At the ML-r²SCAN with HSE06 band edges level, Mg$_{\mathrm{Al}}$ in AlGa$_{7}$O$_{12}$ (space group P-1) (remark: further charges may be stable) shows a transition level above valence band (0/-1) of 1.21 eV.
At the ML-r2SCAN meta-GGA level, Mg$_{\mathrm{Ga}}$ in Ga$_{2}$O$_{3}$ (space group C2/m) (remark: further charges may be stable) shows a transition level above valence band (0/-1) of 1.10 eV.
According to ML-r²SCAN with HSE06 band edges, Au on Mg's site in Mg3WN4 (space group Pmn21) (remark: further charges may be stable) has a transition level above valence band (0/-1) of 1.95 eV.
At the ML-DD-RSH-CAM level, N on Se's site in Ge4Se9 (space group Pca21) (remark: further charges may be stable) shows a transition level above valence band (0/-1) of 1.42 eV.
At the ML-HSE06 hybrid DFT level, Cu$_{\mathrm{Si}}$ in Cu$_{2}$PbSiSe$_{4}$ (space group P3$_{1}$21) (remark: further charges may be stable) shows a transition level above valence band (0/-1) of 0.21 eV.
At the ML-HSE06 hybrid DFT level, H$_{\mathrm{i}}$ in Zn$_{2}$Cu$_{2}$Ca$_{3}$As$_{4}$ (space group P-3m1) (remark: further charges may be stable) shows a transition level above valence band (0/-1) of 0.00 eV.
At the ML-DD-RSH-CAM level, Ni on Li's site in Li5YS4 (space group P2/m) (remark: further charges may be stable) shows a transition level above valence band (0/-1) of 4.23 eV.
According to ML-HSE06 hybrid DFT, V$_{\mathrm{Ag}}$ in AgCaAs (space group P4/nmm) (remark: further charges may be stable) has a transition level above valence band (0/-1) of 0.00 eV.
According to ML-HSE06 hybrid DFT, V$_{\mathrm{P}}$ in P$_{4}$Cl (space group R-3m) (remark: further charges may be stable) has a transition level above valence band (0/-1) of 0.67 eV.
According to ML-r²SCAN with HSE06 band edges, Y$_{\mathrm{In}}$ in In$_{15}$YCa$_{8}$O$_{32}$ (space group R-3m) (remark: further charges may be stable) has a transition level above valence band (0/-1) of 4.27 eV.
At the ML-r²SCAN with HSE06 band edges level, V$_{\mathrm{Cu}}$ in Cu$_{3}$La$_{8}$O$_{16}$ (space group P1) (remark: further charges may be stable) shows a transition level above valence band (0/-1) of 0.59 eV.
At the ML-HSE06 hybrid DFT level, N on Se's site in In3AsSe6 (space group P-1) (remark: further charges may be stable) shows a transition level above valence band (0/-1) of 0.20 eV.
At the ML-DD-RSH-CAM level, Si on P's site in CdGaPS (space group R3m) (remark: further charges may be stable) shows a transition level above valence band (0/-1) of 0.60 eV.
According to ML-DD-RSH-CAM, Mg$_{\mathrm{Li}}$ in Li$_{2}$PtI$_{6}$O$_{18}$ (space group P3) (remark: further charges may be stable) has a transition level above valence band (0/-1) of 3.43 eV.
At the ML-r²SCAN with HSE06 band edges level, C$_{\mathrm{O}}$ in Al$_{3}$GaO$_{6}$ (space group P-1) (remark: further charges may be stable) shows a transition level above valence band (0/-1) of 3.65 eV.
According to ML-HSE06 hybrid DFT, C$_{\mathrm{N}}$ in Zn$_{4}$P$_{6}$ON$_{12}$ (space group I-43m) (remark: further charges may be stable) has a transition level above valence band (0/-1) of 2.29 eV.